Machine-learning estimates, not calculations

compound  method  remark  work of separation [J m-2]
titanium disilicide (010) [Cmcm]/orthorhombic ScAlN2(100) [wurtzite (11-20)] stack  estimated r2SCAN+rVV10  this method failed a lab check: work of separation  2.07
tetragonal AlInP2(100) [zincblende (110)]/orthorhombic palladium disulfide (001) stack  estimated r2SCAN+rVV10  -  0.29
Fd-3m YPt2(111) on I4/m Ti4O5(001)  estimated r2SCAN+rVV10  -  2.64
hexagonal hafnium diboride (0001)/rhombohedral bismuth selenide (0001) stack  estimated r2SCAN+rVV10  this method failed a lab check: work of separation  3
beryllium(0001) deposited on O-terminated delafossite-type PdCoO2(0001)  estimated r2SCAN+rVV10  this method has passed no lab check, and failed one on pairs that react  3.67
orthorhombic Pd3B(001)/tetragonal copper gallium sulfide (110) stack  estimated r2SCAN+rVV10  this method failed a lab check: work of separation  1.52
orthorhombic YGe(010)/cubic germanium(111) stack  estimated r2SCAN+rVV10  this method failed a lab check: work of separation  2.01
P-3m1 ZrS2(0001) on R-3m GaGeTe(0001)  estimated r2SCAN+rVV10  -  0.26
Pm-3m ScPt(110) on P-3m1 TiTe2(0001)  estimated r2SCAN+rVV10  -  1.41
α-Ti2Se(100)/C40 niobium digermanide (10-10) stack  estimated r2SCAN+rVV10  -  3.24
hexagonal nickel arsenide (10-10)/monoclinic barium bismuthate (111) stack  estimated r2SCAN+rVV10  this method failed a lab check: work of separation  1.44
hexagonal tungsten diboride (0001)/hexagonal lithium peroxide (0001) stack  estimated r2SCAN+rVV10  this method failed a lab check: work of separation  6.69